# Learned estimates of DFT results for possibly hypothetical materials

At the ML-r²SCAN level, Li4SnO3 (Cc) shows a total (electronic + ionic) dielectric constant of 10. According to ML-r2SCAN and PBEsol+U, cesium mercury gallium selenide (CsHgGaSe₃) (C2/c, No. 15) has a total (electronic + ionic) dielectric constant of 13. According to ML-r2SCAN+rVV10, ZnAl₆SiAs₂Se₉ (P3m1, No. 156) has a total (electronic + ionic) dielectric constant of 9. At the ML-r2SCAN and r2SCAN+rVV10 level, ordered Cs₀.₄Na₀.₆YSe₂ (R-3m, No. 166) shows a total (electronic + ionic) dielectric constant of 12. According to ML-r2SCAN and r2SCAN+rVV10, ordered Cs₀.₅Li₀.₅Cl (Cmcm, No. 63) has a total (electronic + ionic) dielectric constant of 6.0. At the ML-PBE0 level, lead titanium oxide (PbTiO₄) (I4₁/a, No. 88) shows a total (electronic + ionic) dielectric constant of 37. At the ML-r²SCAN level, C₂₂H₃₀N₄O₂ (P-1, No. 2) shows a total (electronic + ionic) dielectric constant of 3.9. According to ML-r2SCAN+U, magnesium niobium oxide (Mg₃NbO₅) (Pm, No. 6) has a total (electronic + ionic) dielectric constant of 19. At the ML-r2SCAN+U and HSE06 level, PbSiO(CO₃) (P222₁, No. 17) shows a total (electronic + ionic) dielectric constant of 12. At the ML-r2SCAN and r2SCAN+rVV10 level, cadmium beryllium selenide (CdBeSe₂) (P-4m2, No. 115) shows a total (electronic + ionic) dielectric constant of 9. At the ML-r²SCAN level, BaTeF6 (Fdd2) shows a total (electronic + ionic) dielectric constant of 9. At the ML-r2SCAN+rVV10 and PBEsol+U level, ordered AlSi₀.₆Ge₀.₄As₃ (R-3, No. 148) shows a total (electronic + ionic) dielectric constant of 16. At the ML-HSE06 level, CaTa2O6 (P-31m) shows a total (electronic + ionic) dielectric constant of 17. At the ML-r2SCAN+U+rVV10 and HSE06 level, Ag3Mo2Cl9 (P63/mmc) shows a total (electronic + ionic) dielectric constant of 7. At the ML-r²SCAN level, gadolinium yttrium oxide (Gd₃Y₁₃O₂₄) (P1, No. 1) shows a total (electronic + ionic) dielectric constant of 13. According to ML-r2SCAN+rVV10 and HSE06, Ag(AsF₆)₂ (P-1, No. 2) has a total (electronic + ionic) dielectric constant of 4.6. According to ML-r²SCAN, sodium tantalum vanadium oxide (Na₄Ta₃VO₁₂) (R3, No. 146) has a total (electronic + ionic) dielectric constant of 58. According to ML-r²SCAN, calcium manganese tungsten nitride (Ca₂MnWN₄) (Pmn2₁, No. 31) has a total (electronic + ionic) dielectric constant of 11. At the ML-r2SCAN and r2SCAN+rVV10 level, ordered In₀.₅Al₀.₅Te (C2/c, No. 15) shows a total (electronic + ionic) dielectric constant of 28. At the ML-r2SCAN+U and HSE06 level, zircon-type LuCrO₄ shows a total (electronic + ionic) dielectric constant of 12. According to ML-r2SCAN+U and HSE06, Mo₉O₂₃F₈ (P1, No. 1) has a total (electronic + ionic) dielectric constant of 17. At the ML-r2SCAN and HSE06 level, KCaWReO₈ (P312, No. 149) shows a total (electronic + ionic) dielectric constant of 8. At the ML-r²SCAN level, Ba₆Ga₃PO₁₃ (Cm, No. 8) shows a total (electronic + ionic) dielectric constant of 17. At the ML-r2SCANh level, zinc tantalate (ZnTa₂O₆) (R3, No. 146) shows a total (electronic + ionic) dielectric constant of 54. At the ML-r²SCAN level, lithium iron fluoride (LiFeF₃) (Cmmm, No. 65) shows a total (electronic + ionic) dielectric constant of 8. At the ML-r²SCAN level, Ca2ZnP2 (P21/c) shows a total (electronic + ionic) dielectric constant of 17. At the ML-r2SCAN+U and HSE06 level, strontium copper nickel fluoride (Sr₂Cu₂NiF₁₂) (P-1, No. 2) shows a total (electronic + ionic) dielectric constant of 9. At the ML-r2SCANh level, Mg8ZnCd7Ge16As32 (I-4) shows a total (electronic + ionic) dielectric constant of 13. At the ML-r²SCAN level, CsCdO2 (Cmcm) shows a total (electronic + ionic) dielectric constant of 9. According to ML-r2SCAN+rVV10, SrTh₂B₂O₈ (R-3m, No. 166) has a total (electronic + ionic) dielectric constant of 26. According to ML-r2SCAN and HSE06, Na2AlSi3P2N7O3 (Pc) has a total (electronic + ionic) dielectric constant of 7. According to ML-r2SCANh, Na₂CdSiSe₄ (I-4, No. 82) has a total (electronic + ionic) dielectric constant of 8.